Estimated by a model fitted to DFT

Within estimated DFT-HSE06, the C_O–Li_Al complex in alpha-Al2O3 in No. 167 is found to have a binding energy Eb (C_O[2+] + Li_Al[2-] ⇌ (C_O-Li_Al)[0], > 0 is attractive) of 2.66 eV.

The C_Ge–Sb_Ge complex in hexagonal GeO2 was studied in ML-estimated DFT-HSE06, where its binding energy Eb (neutral pair from neutral constituents, > 0 is attractive) equals 0.7 eV.